Machine-learning estimates, not calculations

Task: estimate the surrogate HSE06 result for a complex of B at a site normally held by Si and the Se_Si substitutional defect at nearest-neighbour separation in 4H-SiC (remark: shallow levels aren't counted).
Answer: +1/0 ionization level above the VBM 2.36 eV

Q: What does estimated HSE06 give for sodium substituting for hafnium paired with interstitial fluorine in monoclinic HfO2 (remark: shallow levels aren't counted)?
A: The (-2/-4) level measured from the valence band maximum is 2.45 eV.

Task: estimate the ML-predicted HSE06 result for a Na atom occupying a Si site next to a Cu atom at an interstitial site in alpha-quartz SiO2 in P3221 (remark: shallow levels aren't counted).
Answer: transition level for +1/0 relative to the VBM 2.1 eV

Task: estimate the ML-predicted HSE06 result for Nb on Ga's site next to interstitial Li in wurtzite GaN (remark: shallow levels aren't counted).
Answer: thermodynamic +2/+1 level above the valence band 2.13 eV

Task: estimate the ML-predicted HSE06 result for interstitial Mn complexed with interstitial vanadium in cubic In2O3 (remark: shallow levels aren't counted).
Answer: trap level Et − Ev (3+/4+) 1.26 eV

Task: estimate the ML-HSE06 result for B at a site normally held by Al as a nearest neighbour of one Ti atom in place of a host Al atom in theta-Al2O3 in C2/m (remark: shallow levels aren't counted).
Answer: ε(+2/+1) referenced to the valence band edge 0.09 eV

Task: estimate the ML-predicted HSE06 result for C substituting for O paired with a vacant O site at nearest-neighbour distance in rutile SnO2 (remark: shallow levels aren't counted).
Answer: +4/+2 level, VBM-referenced 1.63 eV

Q: What does ML-predicted HSE06 give for a V_P vacancy paired with a carbon atom at an interstitial site in zinc-blende GaP in F-43m (remark: shallow levels aren't counted)?
A: The location of ε(-2/-3) above the valence band edge is 2.18 eV.

Q: What does estimated HSE06 give for the nearest-neighbour configuration of the B vacancy and the Li_i defect in hexagonal BN (remark: shallow levels aren't counted)?
A: The transition level above valence band (0/-1) is 1.45 eV.

Q: What does ML-HSE06 give for a complex of Mn occupying one Al site and one Te atom in place of a host N atom at nearest-neighbour separation in wurtzite AlN (remark: shallow levels aren't counted)?
A: The position of the +1/0 level above the VBM is 2.19 eV.

Task: estimate the ML-predicted HSE06 result for a complex of Fe occupying one La site and the N_O substitutional defect at nearest-neighbour separation in hexagonal La2O3 in P-3m1 (remark: shallow levels aren't counted).
Answer: ε(+5/+4) above the valence band maximum 1.12 eV

Q: What does ML-predicted HSE06 give for the nearest-neighbour pair of As at a site normally held by O and K substituting for Sn in romarchite (SnO) (remark: shallow levels aren't counted)?
A: The energy of the +1/0 transition above the valence band top is 0.26 eV.

Task: estimate the ML-predicted HSE06 result for a nearest-neighbor pair of niobium replacing a gallium atom and substitutional cadmium on the gallium sublattice in crystalline InGaZnO4, with Ga and Zn ordered in rows (remark: shallow levels aren't counted).
Answer: E(+2/+1) − E_VBM 0.02 eV

Task: estimate the ML-predicted HSE06 result for Al on Ti's site next to Sn on Ti's site in anatase TiO2 in I41/amd (remark: shallow levels aren't counted).
Answer: transition level above valence band (0/-1) 0.78 eV

Task: estimate the estimated HSE06 result for an interstitial Cu atom directly beside the Mg_C substitutional defect in diamond (remark: shallow levels aren't counted).
Answer: +1/0 level relative to the VBM 1.49 eV

Task: estimate the ML-estimated HSE06 result for a complex of substitutional As on the Ga site and W on the Ga sublattice at nearest-neighbour separation in cubic GaAs (remark: shallow levels aren't counted).
Answer: ε(+3/+2) − E_V 0.17 eV